A fitted model's guesses for known or invented materials (not calculations).

SiO2/HfO2 (amorphous, dipole layer: Pm oxide, cation dose: 10.9×10¹⁴/cm²) was studied in ML-r2SCAN meta-GGA (remark: a learned potential made the glass; this method failed a lab check; the HfO2 is largely crystalline), where its ΔVth equals -0.546 V.
Within ML-r2SCAN meta-GGA, the amorphous SiO2/HfO2 interface modified by an oxide layer of 50 at.% Sc and 50 at.% Nd on a cation basis (remark: a learned potential made the glass; this method failed a lab check; the HfO2 is largely crystalline) is found to have a ΔVth of -0.377 V.
the amorphous SiO2/HfO2 interface modified by an oxide layer of 75 at.% W and 25 at.% Pa on a cation basis was studied in ML-r2SCAN meta-GGA (remark: a learned potential made the glass; this method failed a lab check; the HfO2 is largely crystalline), where its ΔVth equals -0.224 V.
the amorphous SiO2/HfO2 interface modified by an oxide layer of 75 at.% Ta and 25 at.% Hg on a cation basis was studied in ML-r2SCAN meta-GGA (remark: a learned potential made the glass; this method failed a lab check; the HfO2 is largely crystalline), where its ΔVth equals -0.520 V.
Within ML-r2SCAN meta-GGA, the amorphous SiO2/HfO2 interface modified by an oxide layer of 50 at.% Ce and 50 at.% W on a cation basis (remark: a learned potential made the glass; this method failed a lab check; the HfO2 is largely crystalline) is found to have a ΔVth of -0.474 V.
Within ML-r2SCAN meta-GGA, the amorphous SiO2/HfO2 interface modified by an oxide layer of 75 at.% Pm and 25 at.% La on a cation basis (remark: a learned potential made the glass; this method failed a lab check; the HfO2 is largely crystalline) is found to have a ΔVth of -0.580 V.
Within ML-r2SCAN meta-GGA, the amorphous SiO2/HfO2 interface modified by an oxide layer of 75 at.% Ta and 25 at.% Nb on a cation basis (remark: a learned potential made the glass; this method failed a lab check; the HfO2 is largely crystalline) is found to have a ΔVth of -0.207 V.
the amorphous SiO2/HfO2 interface modified by an oxide layer of 50 at.% Ge and 50 at.% Li on a cation basis was studied in ML-r2SCAN meta-GGA (remark: a learned potential made the glass; this method failed a lab check; the HfO2 is largely crystalline), where its ΔVth equals -0.546 V.
the amorphous SiO2/HfO2 interface modified by an oxide layer of 75 at.% Mo and 25 at.% Sn on a cation basis was studied in ML-r2SCAN meta-GGA (remark: a learned potential made the glass; this method failed a lab check; the HfO2 is largely crystalline), where its ΔVth equals -0.230 V.
Within ML-r2SCAN meta-GGA, amorphous SiO2/HfO2 with a mixed-oxide dipole layer (50% Be, 50% W, 10.9×10¹⁴ cations/cm²) (remark: a learned potential made the glass; this method failed a lab check; the HfO2 is largely crystalline) is found to have a ΔVth of 0.010 V.
SiO2/HfO2 (amorphous, dipole layer: Ge oxide, cation dose: 3.6×10¹⁴/cm²) was studied in ML-r2SCAN meta-GGA (remark: a learned potential made the glass; this method failed a lab check; the HfO2 is largely crystalline), where its ΔVth equals -0.060 V.
the amorphous SiO2/HfO2 interface modified by an oxide layer of 75 at.% Cs and 25 at.% Sr on a cation basis was studied in ML-r2SCAN meta-GGA (remark: a learned potential made the glass; this method failed a lab check; the HfO2 is largely crystalline), where its ΔVth equals -2.056 V.
Within ML-r2SCAN meta-GGA, the amorphous SiO2/HfO2 interface modified by an oxide layer of 75 at.% Ce and 25 at.% Tm on a cation basis (remark: a learned potential made the glass; this method failed a lab check; the HfO2 is largely crystalline) is found to have a ΔVth of -0.428 V.
the amorphous SiO2/HfO2 interface modified by an oxide layer of 50 at.% Li and 50 at.% Y on a cation basis was studied in ML-r2SCAN meta-GGA (remark: a learned potential made the glass; this method failed a lab check; the HfO2 is largely crystalline), where its ΔVth equals -0.668 V.
Within ML-r2SCAN meta-GGA, the amorphous SiO2/HfO2 interface modified by an oxide layer of 75 at.% Mo and 25 at.% Ge on a cation basis (remark: a learned potential made the glass; this method failed a lab check; the HfO2 is largely crystalline) is found to have a ΔVth of -0.200 V.
amorphous SiO2/HfO2 with a mixed-oxide dipole layer (50% Bi, 50% Na, 10.9×10¹⁴ cations/cm²) was studied in ML-r2SCAN meta-GGA (remark: a learned potential made the glass; this method failed a lab check; the HfO2 is largely crystalline), where its ΔVth equals -1.258 V.
amorphous SiO2/HfO2 with an oxide layer of 75% Ho and 25% Bi was studied in ML-r2SCAN meta-GGA (remark: a learned potential made the glass; this method failed a lab check; the HfO2 is largely crystalline), where its ΔVth equals -0.487 V.
the amorphous SiO2/HfO2 interface modified by an oxide layer of 75 at.% Be and 25 at.% Th on a cation basis was studied in ML-r2SCAN meta-GGA (remark: a learned potential made the glass; this method failed a lab check; the HfO2 is largely crystalline), where its ΔVth equals -0.070 V.
Within ML-r2SCAN meta-GGA, amorphous SiO2/HfO2 with an oxide layer of Sr, at 10.9×10¹⁴ cations/cm² (remark: a learned potential made the glass; this method failed a lab check; the HfO2 is largely crystalline) is found to have a ΔVth of -1.148 V.
amorphous SiO2/HfO2 with an oxide layer of 75% U and 25% Sc was studied in ML-r2SCAN meta-GGA (remark: a learned potential made the glass; this method failed a lab check; the HfO2 is largely crystalline), where its ΔVth equals -0.176 V.
Within ML-r2SCAN meta-GGA, the amorphous SiO2/HfO2 interface modified by an oxide layer of 75 at.% V and 25 at.% Mo on a cation basis (remark: a learned potential made the glass; this method failed a lab check; the HfO2 is largely crystalline) is found to have a ΔVth of -0.239 V.
amorphous SiO2/HfO2 with an oxide layer of 75% Ge and 25% Nd was studied in ML-r2SCAN meta-GGA (remark: a learned potential made the glass; this method failed a lab check; the HfO2 is largely crystalline), where its ΔVth equals -0.201 V.
Within ML-r2SCAN meta-GGA, the amorphous SiO2/HfO2 interface modified by an oxide layer of 75 at.% Ag and 25 at.% Sr on a cation basis (remark: a learned potential made the glass; this method failed a lab check; the HfO2 is largely crystalline) is found to have a ΔVth of -1.058 V.
Within ML-r2SCAN meta-GGA, the amorphous SiO2/HfO2 interface modified by an oxide layer of 50 at.% Ta and 50 at.% Nb on a cation basis (remark: a learned potential made the glass; this method failed a lab check; the HfO2 is largely crystalline) is found to have a ΔVth of -0.222 V.
the amorphous SiO2/HfO2 interface modified by an oxide layer of 50 at.% W and 50 at.% Yb on a cation basis was studied in ML-r2SCAN meta-GGA (remark: a learned potential made the glass; this method failed a lab check; the HfO2 is largely crystalline), where its ΔVth equals -0.102 V.
Within ML-r2SCAN meta-GGA, the amorphous SiO2/HfO2 interface modified by an oxide layer of 50 at.% Cs and 50 at.% Ti on a cation basis (remark: a learned potential made the glass; this method failed a lab check; the HfO2 is largely crystalline) is found to have a ΔVth of -1.132 V.
Within ML-r2SCAN meta-GGA, the amorphous SiO2/HfO2 interface modified by an oxide layer of 75 at.% In and 25 at.% Ce on a cation basis (remark: a learned potential made the glass; this method failed a lab check; the HfO2 is largely crystalline) is found to have a ΔVth of -0.244 V.
Within ML-r2SCAN meta-GGA, amorphous SiO2/HfO2 with an oxide layer of 50% Lu and 50% Tl (remark: a learned potential made the glass; this method failed a lab check; the HfO2 is largely crystalline) is found to have a ΔVth of -0.742 V.
Within ML-r2SCAN meta-GGA, amorphous SiO2/HfO2 with a mixed-oxide dipole layer (50% Ce, 50% Sn, 3.6×10¹⁴ cations/cm²) (remark: a learned potential made the glass; this method failed a lab check; the HfO2 is largely crystalline) is found to have a ΔVth of -0.310 V.
Within ML-r2SCAN meta-GGA, the amorphous SiO2/HfO2 interface modified by an oxide layer of 50 at.% Rb and 50 at.% Ti on a cation basis (remark: a learned potential made the glass; this method failed a lab check; the HfO2 is largely crystalline) is found to have a ΔVth of -1.126 V.
the amorphous SiO2/HfO2 interface modified by an oxide layer of 75 at.% Sr and 25 at.% Hg on a cation basis was studied in ML-r2SCAN meta-GGA (remark: a learned potential made the glass; this method failed a lab check; the HfO2 is largely crystalline), where its ΔVth equals -1.199 V.
Within ML-r2SCAN meta-GGA, amorphous SiO2/HfO2 with a mixed-oxide dipole layer (50% Be, 50% Mg, 10.9×10¹⁴ cations/cm²) (remark: a learned potential made the glass; this method failed a lab check; the HfO2 is largely crystalline) is found to have a ΔVth of -0.148 V.